Q: What does ML-r²SCAN+rVV10 give for CsRbSc2Se4 (No. 187)?
A: The mean electron effective mass is 0.72 electron masses.

Task: estimate the ML-r²SCAN+rVV10 result for Sr5HgSe6 (C2/m).
Answer: mean electron effective mass 0.38 electron masses

Q: What does ML-r2SCAN meta-GGA give for BaCa2H8Mn (No. 164)?
A: The mean electron effective mass is 2.75 electron masses.

Q: What does ML-r2SCAN meta-GGA give for H2IO6RbSe2Zn (No. 13)?
A: The mean electron effective mass is 1.43 electron masses.

Q: What does ML-r2SCAN meta-GGA give for Ga3IrLa3O10 (No. 160)?
A: The mean electron effective mass is 1.73 electron masses.

Q: What does ML-r2SCAN meta-GGA give for Pb(IO3)2 (P21/c)?
A: The mean electron effective mass is 1.22 electron masses.

Task: estimate the ML-r2SCAN meta-GGA result for AuF7MgSn (No. 3).
Answer: mean electron effective mass 0.74 electron masses

Task: estimate the ML-r²SCAN+U result for F6In2Mn (No. 62).
Answer: mean electron effective mass 0.77 electron masses

Task: estimate the ML-r2SCAN meta-GGA result for RbMgH3 (R-3m).
Answer: mean electron effective mass 0.42 electron masses

Q: What does ML-r²SCAN+rVV10 give for Ac3I13InRb3 (No. 229)?
A: The mean electron effective mass is 0.85 electron masses.

Task: estimate the ML-r2SCAN meta-GGA result for GeLi2O12Te3 (No. 166).
Answer: mean electron effective mass 0.37 electron masses

Task: estimate the ML-r2SCAN meta-GGA result for SrAgPdH6 (C2/c).
Answer: mean electron effective mass 0.51 electron masses

Q: What does ML-r²SCAN+rVV10 give for C9H10HoN3O9 (P-1)?
A: The mean electron effective mass is 8.0 electron masses.

Q: What does ML-r2SCAN meta-GGA give for AgLiPa2S6 (No. 146)?
A: The mean electron effective mass is 9.5 electron masses.

Q: What does ML-r²SCAN+rVV10 give for RbBr·H2O (No. 51)?
A: The mean electron effective mass is 0.39 electron masses.

Task: estimate the ML-r²SCAN+rVV10 result for Br6FeNb3S (No. 8).
Answer: mean electron effective mass 5.3 electron masses

Task: estimate the ML-r2SCAN meta-GGA result for AlGaLi2O4 (No. 166).
Answer: mean electron effective mass 0.46 electron masses

Q: What does ML-r2SCAN meta-GGA give for Br8NbP2Y (No. 12)?
A: The mean electron effective mass is 3.3 electron masses.

Task: estimate the ML-r²SCAN+U result for CrF5K2O (No. 63).
Answer: mean electron effective mass 25.2 electron masses

Q: What does ML-r2SCAN meta-GGA give for Ca2(SO4)2·Cs2O (P31)?
A: The mean electron effective mass is 0.52 electron masses.

Q: What does ML-r²SCAN+U give for F4GaSr (No. 140)?
A: The mean electron effective mass is 0.76 electron masses.

Task: estimate the ML-r²SCAN+U result for Sr2LaMoO6 (C2/m).
Answer: mean electron effective mass 1.15 electron masses

Task: estimate the ML-r2SCAN meta-GGA result for Li2W2O7 (lithium ditungstate) (No. 2).
Answer: mean electron effective mass 6.9 electron masses

Q: What does ML-r2SCAN meta-GGA give for Ca5Cd5F12H8Sr2 (No. 2)?
A: The mean electron effective mass is 0.83 electron masses.